Surrogate-model predictions

Formula	Space group	Case	Theory	Fixed-charge binding energy (q = -2) [eV]
o-HfO2	Pca21	Al on Hf's site next to interstitial Cr	surrogate HSE06	0.35